Estimates for ideal, clean interfaces

[surrogate r2SCAN+rVV10] cubic LaCd (111) on monoclinic Pt3Si (110): W_sep = 3.28 J/m^2
[surrogate r2SCAN+rVV10] cubic LaMg2 (111) on cubic LaRu2 (111): W_sep = 2.38 J/m^2